Crystal	Space group	System	Functional	Remark	Result
Cr₃₂In₁₃Sb₂₀Se₃₅ glass	-	-	ML-r2SCAN+rVV10	a learned potential made the glass	energy of formation ΔEf -0.24 eV/atom
TiSe on F-terminated diamond(001)	-	-	ML-r2SCAN meta-GGA	-	γ_int -3.23 J/m²
NiAl(110) on a C54-type TiSi₂(001) substrate	-	-	ML-r2SCAN+rVV10	this method failed a lab check	reversible work per unit area to separate the interface into two free surfaces 3.11 J/m²
LiCuGa₂S₄	I4̄, tetragonal	sulfur on the copper site	ML-r2SCAN with HSE06 band edges	further charges may be stable	(+/0) donor level above the valence band 0.57 eV
Ti₂NbRh	P4/mmm, tetragonal	(102) surface plane	ML-r2SCAN meta-GGA	-	vacuum work function 4.35 eV
amorphous Sb98Y2 oxynitride with 27% N	-	-	ML-r2SCAN meta-GGA	a learned potential made the glass	per-atom formation energy -1.29 eV/atom
AlGaP (Al fraction 0.75)/GaSb heterojunction on a (001) GaAs substrate	-	-	ML-HSE06+SOC	this method failed a lab check	barrier height for electrons going from the first layer to the second layer 0.35 eV
H₆C₉N₂	C2, monoclinic	-	ML-r2SCAN meta-GGA	-	total (electronic + ionic) dielectric constant 3.87
Pb(111) on a corundum-type In₂O₃(011̄2) substrate	-	-	ML-r2SCAN+rVV10	this method failed a lab check	reversible work per unit area to separate the interface into two free surfaces 1.03 J/m²
SrLa₅Al₉Ni	P6̄2m, hexagonal	(101̄0) surface plane	ML-r2SCAN meta-GGA	-	surface energy 0.97 J/m²
β-(In₀.₂₅Ga₀.₇₅)₂O₃/β-Al₀.₇₅In₀.₅Ga₀.₇₅O₃ heterojunction on a (001) β-Al₀.₅Ga₁.₅O₃ substrate	-	-	an ML model of a dielectric-dependent hybrid+SOC	this method failed a lab check	barrier height for holes going from the first layer to the second layer 0.03 eV
HfIrBe₄	F4̄3m, cubic	(110) surface plane	ML-r2SCAN meta-GGA	-	vacuum work function 4.41 eV
Ti₀.₇₉Ba₀.₂₁O₁.₇₉ glass	-	-	ML-r2SCAN meta-GGA	a learned potential made the glass	εs 24.3
WRhPdPt	P4mm	-	ML-r2SCAN meta-GGA	-	room-temperature resistivity 10.9 μΩ·cm
Si₀.₅₆Ba₀.₃₄Nb₀.₁OxNy glass (N/(N+O) = 0.12)	-	-	ML-r2SCAN+rVV10	a learned potential made the glass	energy of formation ΔEf -2.89 eV/atom
SmFeCo₃B	P6/mmm, hexagonal	(202̄1) surface plane	ML-RPBE	-	CH₃ adsorption energy (RPBE) 0.23 eV